Rough figures, taken from calculations and perturbed at random.

The short answer is that the approximate HSE06 E_b ((Ga_Hf-La_Hf)^0 from Ga_Hf^0 + La_Hf^0, isolated defects minus complex) for the lanthanum–gallium complex (LaHf–GaHf) in monoclinic ordered Hf0.5Zr0.5O2 (Pc, #7, modeled as an ordered alloy) (remark: the host may rearrange around Ga_Hf–La_Hf(0)) is 1.57 eV.
For Ga on Al's site next to interstitial Cu in α-Al2O3 (R-3c), we find the approximate HSE06 metastable charge-state transition level (0/+) under the CBM to be about 1.22 eV.
What does approximate HSE06 give for the E_b (Fermi level in the middle of the gap, isolated defects minus complex) of the nitrogen–fluorine complex (NO–FO) in cubic yttria (Ia-3, #206)? about 0.40 eV.
For 1L-LaOBr/1L-MoSe2, the CBM of LaOBr relative to MoSe2 at the approximate r²SCAN+rVV10 with HSE06 band edges level of theory is about 1.22 eV.
Estimated charge-state transition level (-/0) referenced to the VBM for Ge on Si's site next to a vacancy of C in 4H-SiC (P63mc) (approximate HSE06): about 2.78 eV.
The approximate HSE06 barrier to migration in the [0 0 1] direction for diffusion of the Cl_O-Va_O complex in α-quartz germania (q=+1) is about 4.43 eV.
Approximate r²SCAN (Ansatz, on a learned potential's structure, mesh ang: 32, spin orbit: True) E_seg per defect for a Σ = 5 (310) boundary in iridium containing silicon in interstitial void 1: about -1.01 eV.
In this work, the activation barrier for 3D migration (upper bound) for diffusion of the Cl_O-Va_O complex in wurtzite beryllia (q=+1) (remark: At the highest saddle the closed shell isn't the lowest electronic state) at the approximate r²SCAN level is 5.09 eV.
Next is a BaZnF4(110)/CaZn2P2(10-11) stack, where approximate r²SCAN+rVV10 puts the separation work at about 1.10 J m⁻².
The activation barrier for 3D migration (upper bound) obtained with approximate r²SCAN for Cr migration by the interstitial mechanism in GeO2 (P3121, α-quartz, charge +3, unpaired electrons: 3) is 1.1 eV.
When the carbon–carbon complex (CP–CP) in zinc-blende indium(III) phosphide (F-43m, #216) (remark: the host may rearrange around C_P–C_P(0)) is treated with approximate HSE06, the metastable charge-state transition level (0/+) under the CBM is 0.77 eV.
Method: approximate r²SCAN; property: charge-state transition level (-/0) referenced to the VBM; structure: Ge on Si's site next to Zn on Si's site in diamond cubic Si (Fd-3m); value: about 0.39 eV.
